Within ML-DFT-r2SCAN, Al in Pt at 400 K is found to have a Gibbs energy of GB segregation of -0.05 eV. Within ML-DFT-r2SCAN, Se in Cu at 900 K is found to have a Gibbs energy of GB segregation of -0.78 eV.